Compound  Symmetry  Theory  Absorptive part of the interband relative permittivity at 1 eV
Sc4ZrAg  P4/mmm, no. 123  ML-r2SCAN  35
LuSc2Ge2  I4/mmm, no. 139  ML-r2SCAN  17
TiYGa4Ge2  P-6m2  ML-r2SCAN  48
U2PtZn2  P-1, no. 2  ML-r2SCAN  45
TiVW6  Pm-3, no. 200  ML-r2SCAN  37
YGd2P  Cmcm, no. 63  ML-r2SCAN  22
VWCo6  R3m, no. 160  ML-r2SCAN  46
Ta2NbRh  P4/mmm, no. 123  ML-r2SCAN  55